{"formula": "amorphous Co–Sn–Sb alloy (38 at.% Co, 29 at.% Sn and 33 at.% Sb)", "xc": "ML-r2SCAN with HSE06's shift", "remark": "a learned potential made the glass; this method failed a lab check", "estimated Tauc gap [eV]": 1.47}
{"formula": "amorphous gallium hafnium oxynitride (Ga0.51Hf0.49O1.496N0.166)", "xc": "ML-r2SCAN with HSE06's shift", "remark": "a learned potential made the glass; this method failed a lab check", "estimated Tauc gap [eV]": 4.19}
{"formula": "amorphous W61Si39 oxynitride with 64% N", "xc": "ML-r2SCAN with HSE06's shift", "remark": "a learned potential made the glass; this method failed a lab check", "estimated Tauc gap [eV]": 3.03}
{"formula": "amorphous Te61Al39 oxynitride with 45% N", "xc": "ML-r2SCAN with HSE06's shift", "remark": "a learned potential made the glass; this method failed a lab check", "estimated Tauc gap [eV]": 2.81}
{"formula": "a-B0.64Zr0.19Al0.17Ox", "xc": "ML-r2SCAN with HSE06's shift", "remark": "a learned potential made the glass; this method failed a lab check", "estimated Tauc gap [eV]": 5.83}
{"formula": "amorphous Nb47Hf30La23 oxide", "xc": "ML-r2SCAN with HSE06's shift", "remark": "a learned potential made the glass; this method failed a lab check", "estimated Tauc gap [eV]": 4.45}
{"formula": "a-Lu0.48Si0.3Ti0.22Ox", "xc": "ML-r2SCAN with HSE06's shift", "remark": "a learned potential made the glass; this method failed a lab check", "estimated Tauc gap [eV]": 4.47}
{"formula": "a-W0.7La0.3Ox", "xc": "ML-r2SCAN with HSE06's shift", "remark": "a learned potential made the glass; this method failed a lab check", "estimated Tauc gap [eV]": 4.36}
{"formula": "a-Si0.57Nb0.24Ti0.19Ox", "xc": "ML-r2SCAN with HSE06's shift", "remark": "a learned potential made the glass; this method failed a lab check", "estimated Tauc gap [eV]": 4.63}
{"formula": "a-Zn–Ge–Te (12 at.% Zn, 11 at.% Ge and 77 at.% Te)", "xc": "ML-r2SCAN with HSE06's shift", "remark": "a learned potential made the glass; this method failed a lab check", "estimated Tauc gap [eV]": 0.64}
{"formula": "amorphous titanium strontium oxynitride (Ti0.69Sr0.31O1.449N0.161)", "xc": "ML-r2SCAN with HSE06's shift", "remark": "a learned potential made the glass; this method failed a lab check", "estimated Tauc gap [eV]": 3.88}
{"formula": "amorphous Ta88As12 oxide", "xc": "ML-r2SCAN with HSE06's shift", "remark": "a learned potential made the glass; this method failed a lab check", "estimated Tauc gap [eV]": 4.65}
{"formula": "amorphous Hf82Ba18 oxide", "xc": "ML-r2SCAN with HSE06's shift", "remark": "a learned potential made the glass; this method failed a lab check", "estimated Tauc gap [eV]": 5.52}
{"formula": "a-Hf0.45B0.31Sr0.24Ox", "xc": "ML-r2SCAN with HSE06's shift", "remark": "a learned potential made the glass; this method failed a lab check", "estimated Tauc gap [eV]": 5.83}
{"formula": "a-B0.4Ge0.39Na0.21Ox", "xc": "ML-r2SCAN with HSE06's shift", "remark": "a learned potential made the glass; this method failed a lab check", "estimated Tauc gap [eV]": 5.17}
{"formula": "amorphous Se39Sb37Te24", "xc": "ML-r2SCAN with HSE06's shift", "remark": "a learned potential made the glass; this method failed a lab check", "estimated Tauc gap [eV]": 0.99}
{"formula": "amorphous tantalum zirconium aluminum hafnium oxynitride (Ta0.72Zr0.1Al0.1Hf0.08O1.918N0.262)", "xc": "ML-r2SCAN with HSE06's shift", "remark": "a learned potential made the glass; this method failed a lab check", "estimated Tauc gap [eV]": 4.01}
{"formula": "amorphous Ge22Se71S7", "xc": "ML-r2SCAN with HSE06's shift", "remark": "a learned potential made the glass; this method failed a lab check", "estimated Tauc gap [eV]": 1.79}
{"formula": "amorphous Si59Sr25Ti16 oxide", "xc": "ML-r2SCAN with HSE06's shift", "remark": "a learned potential made the glass; this method failed a lab check", "estimated Tauc gap [eV]": 4.60}
{"formula": "amorphous As27Se67S6", "xc": "ML-r2SCAN with HSE06's shift", "remark": "a learned potential made the glass; this method failed a lab check", "estimated Tauc gap [eV]": 1.55}
{"formula": "a-Si0.67Hf0.27Mg0.06Ox", "xc": "ML-r2SCAN with HSE06's shift", "remark": "a learned potential made the glass; this method failed a lab check", "estimated Tauc gap [eV]": 6.26}
{"formula": "amorphous La61Hf23Ta16 oxide", "xc": "ML-r2SCAN with HSE06's shift", "remark": "a learned potential made the glass; this method failed a lab check", "estimated Tauc gap [eV]": 5.16}
{"formula": "amorphous silicon magnesium oxynitride (Si0.54Mg0.46O1.082N0.305)", "xc": "ML-r2SCAN with HSE06's shift", "remark": "a learned potential made the glass; this method failed a lab check", "estimated Tauc gap [eV]": 5.25}
{"formula": "a-BHfOx (B:Hf = 92:8)", "xc": "ML-r2SCAN with HSE06's shift", "remark": "a learned potential made the glass; this method failed a lab check", "estimated Tauc gap [eV]": 7.03}
{"formula": "a-Mg0.43P0.3La0.27Ox", "xc": "ML-r2SCAN with HSE06's shift", "remark": "a learned potential made the glass; this method failed a lab check", "estimated Tauc gap [eV]": 6.30}
{"formula": "a-TiZrHfOx (Ti:Zr:Hf = 41:32:27)", "xc": "ML-r2SCAN with HSE06's shift", "remark": "a learned potential made the glass; this method failed a lab check", "estimated Tauc gap [eV]": 4.27}
{"formula": "a-ZrSiOx (Zr:Si = 63:37)", "xc": "ML-r2SCAN with HSE06's shift", "remark": "a learned potential made the glass; this method failed a lab check", "estimated Tauc gap [eV]": 5.39}
{"formula": "a-TiBOx (Ti:B = 88:12)", "xc": "ML-r2SCAN with HSE06's shift", "remark": "a learned potential made the glass; this method failed a lab check", "estimated Tauc gap [eV]": 4.01}
{"formula": "a-Ta0.66Si0.34Ox", "xc": "ML-r2SCAN with HSE06's shift", "remark": "a learned potential made the glass; this method failed a lab check", "estimated Tauc gap [eV]": 4.92}
{"formula": "a-Al0.7Ta0.3Ox", "xc": "ML-r2SCAN with HSE06's shift", "remark": "a learned potential made the glass; this method failed a lab check", "estimated Tauc gap [eV]": 5.00}
{"formula": "a-Ga–S (33 at.% Ga and 67 at.% S)", "xc": "ML-r2SCAN with HSE06's shift", "remark": "a learned potential made the glass; this method failed a lab check", "estimated Tauc gap [eV]": 2.45}
{"formula": "a-Al0.48Si0.27Zr0.25Ox", "xc": "ML-r2SCAN with HSE06's shift", "remark": "a learned potential made the glass; this method failed a lab check", "estimated Tauc gap [eV]": 5.62}